Surrogate-model predictions

Q: What does surrogate r²SCAN+rVV10 give for Fm-3m Cu(111) on Fm-3m KI(110) (remark: this method failed a lab check: work of separation)?
A: The ideal work of separation (W_sep) is 0.44 J/m2.

Task: estimate the surrogate r²SCAN+rVV10 result for Pm-3m ScAl3(111) on P-6m2 MoC(10-10).
Answer: ideal work of separation (W_sep) 3.69 J/m2